Estimated by a model fitted to DFT

## sodium(110) (Im-3m)/arsenic trisulfide (010) (P2_1/c) junction
ML-predicted r2SCAN+rVV10 results
remark: this method failed a lab check: work of separation
work of separation: 1.57 J/m²

## F-43m BP(111)B on R-3 ScCl3(0001)
ML-predicted r2SCAN+rVV10 results
work of separation: 0.22 J/m²

## HZO(001) (P2_1) [ferroelectric hafnia (100)]/strontium peroxide (001) (I4/mmm) junction
ML-predicted r2SCAN+rVV10 results
work of separation: 1.12 J/m²

## Fm-3m Pd(100) on P4/nmm BaZrN2(001)
ML-predicted r2SCAN+rVV10 results
remark: this method failed a lab check: work of separation
work of separation: 1.79 J/m²

## Hf3Si2(111) (P4/mbm)/scandium digermanide (010) (Cmcm) junction
ML-predicted r2SCAN+rVV10 results
work of separation: 3.28 J/m²

## vanadium dihydride (111) (Fm-3m)/LaRu2(110) (Fd-3m) junction
ML-predicted r2SCAN+rVV10 results
work of separation: 2.93 J/m²

## aluminum(111) (Fm-3m)/TaNi3(010) (Pmmn) junction
ML-predicted r2SCAN+rVV10 results
work of separation: 4.41 J/m²

## tantalum disulfide (0001) (P6_3/mmc)/platinum silicide (011) (Pnma) junction
ML-predicted r2SCAN+rVV10 results
work of separation: 1.32 J/m²

## aluminum antimonide (100) (F-43m)/Cu2CdSnTe4(001) (I-42m) junction
ML-predicted r2SCAN+rVV10 results
work of separation: 1.6 J/m²

## tantalum hemicarbide (10-10) (P-3m1)/erbium antimonide (100) (Fm-3m) junction
ML-predicted r2SCAN+rVV10 results
work of separation: 2.86 J/m²

## strontium(10-10) (P6_3/mmc)/rubidium iodide (100) (Fm-3m) junction
ML-predicted r2SCAN+rVV10 results
remark: this method failed a lab check: work of separation
work of separation: 0.23 J/m²

## P6/mmm NbB2(11-20) on Fm-3m NaCl(100)
ML-predicted r2SCAN+rVV10 results
remark: this method failed a lab check: work of separation
work of separation: 0.44 J/m²

## P42/mnm IrO2(100) on I4/mcm Ir3Si(101)
ML-predicted r2SCAN+rVV10 results
work of separation: 2.78 J/m²

## hafnium(0001) coating on platinum silicide (111)
ML-predicted r2SCAN+rVV10 results
remark: this method has passed no lab check, and failed one on pairs that react
work of separation: 4.09 J/m²

## strontium zirconate (010) (Pnma)/zinc selenide (100) (F-43m) junction
ML-predicted r2SCAN+rVV10 results
work of separation: 1.2 J/m²

## titanium diselenide (0001) (P-3m1)/Ti2Se(010) (Pnnm) junction
ML-predicted r2SCAN+rVV10 results
work of separation: 1.68 J/m²

## Fm-3m ZrC(100) on Cmcm ZrSi(111)
ML-predicted r2SCAN+rVV10 results
work of separation: 2.33 J/m²

## P-421m BaS3(001) on P21 HfZrO4(001) [ferroelectric hafnia (100)]
ML-predicted r2SCAN+rVV10 results
work of separation: 0.76 J/m²

## Pm-3m TmAu(110) on Pm-3m FeNi3(111)
ML-predicted r2SCAN+rVV10 results
work of separation: 3.31 J/m²

## SrAg5(10-10) (P6/mmm)/chromium nitride (100) (Fm-3m) junction
ML-predicted r2SCAN+rVV10 results
remark: this method failed a lab check: work of separation
work of separation: 1.35 J/m²

## niobium(110) coating on titanium carbide (001)
ML-predicted r2SCAN+rVV10 results
remark: this method has passed no lab check, and failed one on pairs that react
work of separation: 3.76 J/m²

## titanium(10-10) (P6_3/mmc)/barium magnesium tungstate (100) (Fm-3m) junction
ML-predicted r2SCAN+rVV10 results
remark: this method failed a lab check: work of separation
work of separation: 3.41 J/m²

## YGe3(021) (Cmcm)/strontium carbonate (001) (Pnma) junction
ML-predicted r2SCAN+rVV10 results
remark: this method failed a lab check: work of separation
work of separation: 0.42 J/m²

## Ta2Se(001) (P4/nmm)/SrMg(110) (Pm-3m) junction
ML-predicted r2SCAN+rVV10 results
work of separation: 1.02 J/m²

## thorium(111) (Fm-3m)/chromium tetraboride (001) (Pnnm) junction
ML-predicted r2SCAN+rVV10 results
work of separation: 3.44 J/m²

## cobalt disilicide (110) (Fm-3m)/tantalum diboride (10-11) (P6/mmm) junction
ML-predicted r2SCAN+rVV10 results
work of separation: 3.16 J/m²

## Zr5Si3(10-10) (P6_3/mcm)/hafnium(10-11) (P6_3/mmc) junction
ML-predicted r2SCAN+rVV10 results
work of separation: 3.7 J/m²

## scandium trialuminide (110) (Pm-3m)/calcium pyrovanadate (001) (P-1) junction
ML-predicted r2SCAN+rVV10 results
remark: this method failed a lab check: work of separation
work of separation: 1.58 J/m²

## diiridium phosphide (110) (Fm-3m)/lanthanum monoselenide (100) (Fm-3m) junction
ML-predicted r2SCAN+rVV10 results
work of separation: 2.33 J/m²

## technetium(10-10) (P6_3/mmc)/Ta3B2(111) (P4/mbm) junction
ML-predicted r2SCAN+rVV10 results
work of separation: 5.98 J/m²

## CsHgF3(110) (Pm-3m)/lithium antimonide (100) (Fm-3m) junction
ML-predicted r2SCAN+rVV10 results
work of separation: 2.05 J/m²

## Gd2BiO2(101) (I4/mmm)/Ga4GeO8(001) (C2/m) junction
ML-predicted r2SCAN+rVV10 results
remark: this method failed a lab check: work of separation
work of separation: 1.56 J/m²